This document contains no calculations or measurements, only machine-learned estimates of what each named method would give. Some random noise has been added.

Entry for Te substituting for S and an extra Pt atom between lattice sites on neighbouring sites in bulk 2H-MoS2: ML-HSE06 defect binding energy (pair and separate parts all uncharged, positive means bound) = 0.31 eV.
Density functional theory with ML-HSE06 puts the pair binding energy (neutral charge states, negative if unbound) for a complex of Cl at an interstitial site and Sn substituting for N at nearest-neighbour separation in Si2N2O (Cmc21) at about 2.3 eV.
The ML-HSE06 prediction for the complex binding energy (sum of the two neutral formation energies minus that of the neutral pair) of a pair of adjacent defects in In2O3 (Ia-3) comprising substitutional Sb on the O site and an interstitial Ti atom is 1.4 eV.
Result for a pair of adjacent defects in TiO2 (P42/mnm) comprising an interstitial S atom and an extra Nb atom between lattice sites, ML-HSE06 level, defect binding energy (pair and separate parts all uncharged, positive means bound): 1.89 eV.
In the ML-HSE06 description of the Ga-on-Sn substitution and one Ag atom in an interstitial position on neighbouring sites in SnO2, the neutral-pair binding energy (positive when the pair is more stable than its separate neutral parts) is 3.06 eV.
The pair binding energy (neutral charge states, negative if unbound) obtained with ML-HSE06 for a pair of adjacent defects in zinc-blende CdTe comprising the B-on-Cd substitution and an extra N atom between lattice sites is 3.06 eV.
Estimated complex binding energy (sum of the two neutral formation energies minus that of the neutral pair) for one P atom in place of a host Sb atom immediately neighbouring the Ti-on-Ga substitution in GaSb (ML-HSE06): 0.7 eV.
Using ML-HSE06, we find that the pair binding energy (energy of the isolated neutral defects minus that of the neutral pair) for a single F atom replacing O next to a single Na atom replacing Ge in rutile GeO2 is 4.58 eV.
We consider B at an interstitial site directly beside Si on the Sn sublattice in SnO, for which the ML-HSE06 binding energy (neutral pair relative to its separate neutral parts, positive if bound) is about 0.87 eV.
For B at an interstitial site and the Mn interstitial in adjacent positions in the Si2N2O lattice, we find the ML-HSE06 defect binding energy (pair and separate parts all uncharged, positive means bound) to be 4.0 eV.
In this work, the defect-pair binding energy (all species neutral, positive for attraction) for TiO2 (I41/amd) containing As on the Ti sublattice and Fe substituting for Ti as nearest neighbours at the ML-HSE06 level is about 3.4 eV.
If ML-HSE06 is used for a pair of adjacent defects in 3C-SiC comprising Pt at an interstitial site and an interstitial Ti atom, the resulting defect binding energy (pair and separate parts all uncharged, positive means bound) is 2.45 eV.
Question: For the Au interstitial immediately neighbouring substitutional C on the O site in β-Ga2O3, what is the pair stabilization energy (energy saved by combining two neutral defects into a neutral complex) in ML-HSE06? Answer: 0.4 eV.
Within the ML-HSE06 approximation, the pair binding energy for a single Ta interstitial directly beside a single Cl interstitial in quartz-type GeO2 (remark: all defects neutral) takes the value 4.13 eV.
